Surrogate-model predictions

BN [F-43m], Ga on B's site next to K on B's site | ML-HSE (remark: shallow levels aren't counted) | (1-/2-) charge transition level below the CBM: 2.9 eV
HZO (HfZrO₄) [Pc], Ca_Zr–N_O center, ordered alloy phase | ML-estimated HSE (remark: shallow levels aren't counted) | (1+/0) charge transition level below the CBM: 3.42 eV
3C-silicon carbide [F-43m], Pt_C–Se_C center | ML-estimated HSE (remark: shallow levels aren't counted) | (2+/1+) charge transition level below the CBM: 1.1 eV
baddeleyite-type hafnia, Be_Hf–Sr_Hf center | ML-predicted HSE (remark: shallow levels aren't counted) | (0/1-) charge transition level below the CBM: 4.37 eV
monoclinic ZrO2 [P21/c], As on O's site next to interstitial F | ML-predicted HSE (remark: shallow levels aren't counted) | (2+/1+) charge transition level below the CBM: 2.75 eV
calcium fluoride (CaF₂) [Fm-3m], Sb_Ca–Liᵢ center | surrogate HSE (remark: shallow levels aren't counted) | (2+/0) charge transition level below the CBM: 3.52 eV
B4 zinc oxide, F_O–Mn_Zn center | ML-predicted HSE (remark: shallow levels aren't counted) | (2+/1+) charge transition level below the CBM: 2.24 eV
wurtzite gallium nitride [P6₃mc], N_Ga–Va_N center | ML-predicted HSE (remark: shallow levels aren't counted) | (0/1-) charge transition level below the CBM: 0.41 eV
wurtzite BeO [P63mc], I on O's site next to Si on Be's site | ML-HSE (remark: shallow levels aren't counted) | (1-/2-) charge transition level below the CBM: 1.16 eV
sinoite (disilicon dinitride oxide), C_O–Zr_Si center | ML-estimated HSE (remark: shallow levels aren't counted) | (2+/1+) charge transition level below the CBM: 6 eV